- SrCd2Sb2 (space group P-3m1), (10-11) surface, from the bulk band edges: ML-DFT-HSE06 E_vac − E_VBM 3.97 eV
- GeTiV (space group P4/nmm), (001) facet: ML-DFT-PBEsol E_surf 2.17 J m-2
- Bi(0001)/ZnF2(110) (rutile type): ML-r²SCAN+rVV10 (remark: this method failed a lab check) interface separation energy 0.34 J m-2
- Ca6Ir5Li4Mn5O30 (space group R-3m), (01-12) facet: ML-DFT-r2SCAN vacuum work function 4.96 eV
- CuO6WZn2 (space group P1): ML-r²SCAN+U and HSE06 total (electronic + ionic) dielectric constant 20.1
- B2Ba2MgO6 (space group C2/m): ML-DFT-HSE06 electronic dielectric constant 3.12
- Ca2MgP2 (space group Cmc21), Ca self-interstitial (Ca_i), under the most favorable growth conditions for the defect: ML-r²SCAN+rVV10 with HSE06 band edges (remark: further charges may be stable) formation energy (EF = Eg/2) 0.75 eV
- AuBa2Sr2 (space group P4/mmm): ML-DFT-PBEsol resistivity ρ at 300 K 46 uOhm cm
- Y2Tm3Pt4 (space group P21/c): ML-DFT-r2SCAN resistivity ρ at 300 K 126 uOhm cm
- Ge (space group Fd-3m), interstitial P: an ML model of the study of a defect (r²SCAN, against HSE06's band edges) (remark: further charges may be stable) defect formation energy E_f (EF at midgap, most favorable chemical potentials) 3.31 eV
- Ni3PtW3 (space group Cmcm), (023) facet: ML-DFT-r2SCAN vacuum work function 4.92 eV
- Cs4SrBr6 (space group R-3c), neutral Cs vacancy, Cs-rich: ML-r²SCAN+rVV10 energy of formation 5.29 eV
- Pd(110)–MoSi2N4 monolayer interface: ML-r²SCAN+rVV10 Wad (unrelaxed) 0.75 J m-2
- amorphous Zn82Ni18 oxynitride with 36% N: ML-DFT-r2SCAN (remark: a learned potential made the glass) static k value 14.3
- VRh on N-terminated diamond(001): ML-r²SCAN with HSE06 band edges (remark: this method failed a lab check) Schottky barrier Φn 3.33 eV
- Ag7C16CuO14S2 (space group P4/n): ML-DFT-r2SCAN bulk modulus K 30.8 GPa
- BaIn2O6Sr (space group Pm-3m): ML-r²SCAN, quasi-harmonic to first order mean linear thermal expansion coefficient at room temperature from r2SCAN 13.9 ×10⁻⁶ K⁻¹
- HfTiCSe (space group P-3m1), (10-10) surface: ML-DFT-r2SCAN E_surf 1.62 J m-2
- Br4NaY (space group P2/c): ML-r²SCAN+rVV10 bulk modulus K 18.4 GPa
- C14H10ClN3S (space group P-1), (031) surface: ML-r²SCAN+rVV10 E_surf 0.12 J m-2
- Hf33.8Al5.5O30.3N30.3 glass: ML-r²SCAN with HSE06's shift (remark: a learned potential made the glass; this method failed a lab check) predicted band gap energy by the Tauc method 3.31 eV
- CdZnTe2(110) covered by Zr5Si3: ML-DFT-r2SCAN interfacial energy σ 0.60 J m-2
- Be2Cs2K4O5 (space group C2/m): ML-DFT-r2SCAN average electron effective mass 0.46 m₀
- Ga12Nd2Pd (space group P4/nbm): ML-DFT-r2SCAN (remark: 4f levels left out) predicted E_gap 0.00 eV